However they are worded, all statements below give machine-learned estimates of the named method's results, not calculations or measurements. Some random noise has been added.

In the ML-r2SCAN+rVV10 description of In(101) in contact with rock salt-type VC(001) across an interface containing 4.7e14 atoms/cm² of Mg (remark: this method has passed no lab check, and failed one on pairs that react), the work of separation (relaxed separated slabs minus the joined interface, per unit area, with the impurity on its preferred side) is about 1.6 J/m².
ML-r2SCAN+rVV10 | CuPd(110)/zircon-type YVO4(100) with S at 0.21 monolayer coverage between film and substrate (remark: this method failed a lab check: a work of adhesion's change between two substrates) | impurity-modified work of separation | 0.5 J/m²
ML-HSE06 predicts the interstitial detachment energy (cost of moving the added interstitial far from the cluster, all species neutral) for germanium containing the Cl interstitial attached to a complex of one vacancy and three As on adjoining lattice sites to be about 2.4 eV.
For Si containing an interstitial Na atom and the Hf_i defect as nearest neighbours, ML-HSE06 gives the binding energy (separated minus paired, all defects neutral) as 1.18 eV.
For an extra B atom between lattice sites at the ZrCr2/Si(001) interface (remark: an idealized interface), the ML-r2SCAN energy of segregation (dopant at the optimal interface site minus dopant in the semiconductor) is -3.89 eV.
This section concerns substitutional P at the boundary between Ge(001) and a film of Sc5Si3 (remark: an idealized interface), whose segregation energy (dopant energy at the best interface site minus that inside the semiconductor) in ML-r2SCAN is -1.7 eV.
The short answer is that the ML-HSE06 defect-pair binding energy for silicon with one La atom in place of a host Si atom sitting right next to interstitial B (remark: all defects neutral) is 3.44 eV.
Evaluating the segregation energy (final minus initial energy as the dopant leaves the semiconductor interior for the best interface site) for Ge at a site normally held by Si at the interface of Si(110) with an overlayer of PtSn (remark: an idealized interface) with ML-r2SCAN gives about -0.2 eV.
The predicted defect-pair binding energy for SiGe (F-43m) with Pd at a site normally held by Si sitting right next to the Sc_Ge substitutional defect (remark: all defects neutral), using ML-HSE06, is about 2.2 eV.
